Estimates, from a fitted model

Table. ML-estimated thermal conductivity [W m⁻¹ K⁻¹].
LaCd2Sb2 = 2.0
Cu0.68Rb0.3InTe1.9Se0.1 = 0.76
Sc0.04Al0.96N = 27
Ca3Cr0.2Al1.8P4 = 2.4
MgGe0.05Si0.95N2Yb0.02O0.03 = 16
FeVSe3 = 2.7
Hf8Co4Cu3O6 = 8
RbYW2O8 = 2.8
Ca2.88Fe0.09Mn0.03Al2Si2.97Ge0.03O12 = 6.5
RbBiMo2O8 = 1.2
Mn3Zr20P6 = 6.7
K2ZrTeO6 = 6.4
Ba9La4S3N8 = 1.0
ZnO3 = 3.1
RbBr0.02I0.98 = 1.9
Fm-3m BiH3 = 4.6